Estimates, from a fitted model

Columns: ML-estimated melting temperature [K]; ML-estimated θ_D [K]; ML-estimated enthalpy of formation from the elements [eV/atom]; ML-estimated atomic volume [Å³ per atom]; ML-estimated bulk modulus K [GPa]
BiP: 775 184 -0.02 25.9 44
AuInP<sub>2</sub>Se<sub>6</sub>: 895 170 -0.27 24.4 33
Fe<sub>2</sub>Au: 1428 272 0.08 13.89 140
Mn<sub>2</sub>HCl<sub>5</sub>: 683 215 -1.36 21.8 21
Yb<sub>0.6</sub>Y<sub>0.4</sub>PO<sub>4</sub>: 1912 511 -3.30 11.86 140
HfBr4: 685 118 -1.58 32.7 12
cubic Zn<sub>2</sub>Sn (space group Fd-3m): 613 249 0.00 21.0 58
SiMo: 2253 598 -0.42 14.00 220
Mg2Pd: 1085 303 -0.51 18.45 67
Ce<sub>2</sub>Y<sub>3</sub>Zn<sub>2</sub>B<sub>7</sub>Mo: 1788 436 -0.58 15.10 130
Cd2Cu: 733 239 -0.01 18.13 71
GdIn<sub>2</sub>: 1497 202 -0.58 25.7 60
ScMn<sub>2</sub>Ag: 1391 302 -0.15 16.81 90
NaCrGeO<sub>4</sub>: 1718 555 -2.20 11.31 120
Tm<sub>26</sub>Ru<sub>8</sub>F<sub>9</sub>: 1577 236 -1.52 20.6 90
Na3ZrH7: 889 474 -0.37 11.16 31
La<sub>2</sub>Ga<sub>5</sub>Pd<sub>3</sub>: 1408 260 -0.80 18.96 100
Rb<sub>12</sub>Li<sub>2</sub>Eu<sub>3</sub>CoI<sub>22</sub>: 799 116 -1.60 44.4 13
MnFe2As2O6: 1161 355 -1.55 13.17 73
Rb2HgSe2 (space group I4/mmm): 895 127 -0.97 36.5 17
Cs<sub>2</sub>PbI<sub>6</sub>: 774 95.7 -1.05 45.8 11
NBr3: 249 121 0.20 29.6 8.0
Ti<sub>1.007</sub>S<sub>1.9</sub>O<sub>0.1</sub>: 1391 333 -1.50 18.93 47
Br<sub>4</sub>WO: 516 132 -0.96 27.3 16
ZnY2O4 (space group Fd-3m): 2249 481 -3.32 13.89 140
Lu<sub>6</sub>Fe<sub>23</sub>: 1674 341 -0.11 14.55 120
SmBeI<sub>5</sub>: 781 120 -1.19 38.6 14
Mg<sub>21</sub>Si<sub>25</sub>: 1084 473 -0.09 19.35 63
cubic CeZn<sub>3</sub> (space group Pm-3m): 1224 258 -0.35 19.83 68
KSb<sub>3</sub>: 693 157 -0.23 35.9 16
Ga<sub>2</sub>PbCl<sub>8</sub>: 474 155 -1.33 28.4 15
Gd<sub>2</sub>Tc<sub>2</sub>O<sub>7</sub>: 2065 460 -2.73 12.34 180